Estimates, from a fitted model

For each compound: ML-estimated characteristic Debye temperature [K]; ML-estimated volume per atom [Å³]; ML-estimated enthalpy of formation from the elements [eV/at.]; ML-estimated bulk modulus B [GPa]
CrSe2 252 19.73 -0.63 42.8
molybdenum boride (Mo₅B₃) 586 11.59 -0.39 305
intermetallic Nb₀.₇₉Zr₀.₂₁ 235 19.05 -0.05 149
P₂SrBr₂O₁₀ (P2₁/c) 317 14.83 -1.58 36.7
SrAl9Ge4 356 19.85 -0.18 65
intermetallic SrPd₂Mg₂ 245 22.3 -0.56 58
scandium chloride (Sc₀.₀₈Cl₀.₉₂) 156 28.7 -0.90 7.6
MoSi₁.₉₄Ge₀.₀₆ 744 13.46 -0.45 207
SrPLi₃ 346 22.3 -0.59 27.2
HfGePd₂ (I4/mmm) 211 16.04 -0.80 155
erbium copper antimonide (ErCuSb₂) 210 22.1 -0.65 75
intermetallic LaOs₂Mg₂ 227 20.6 -0.12 96
EuGa2O2 308 16.16 -2.06 73
MgRuO3 541 10.26 -1.90 179
Y₄Ge₆Pt₇ 242 18.08 -1.02 149
barium cadmium fluoride (BaCdF₄) 275 16.01 -3.28 60
lithium lanthanum yttrium telluride (Li₃La₅Y₂Te₁₂) 200 30.3 -1.63 41.5
CaSi₂(GdO₄)₂ 476 12.68 -3.58 125
NaSb₀.₈₅As₀.₁₅I₆ 107 41.1 -0.48 11.0
YbGeMn₂ 288 17.65 -0.46 80
Tl₂AgSb₀.₉₇P₀.₀₃S₃ 132 25.6 -0.31 22.3
intermetallic Nd₁.₆₅Ce₁.₃₅Ni₁.₃₄Sn₇ 226 24.6 -0.71 71
calcium nickel sulfide (CaNiS₂) 369 18.30 -1.36 60
strontium platinum arsenide (SrPt₅As₃) 209 18.07 -0.59 139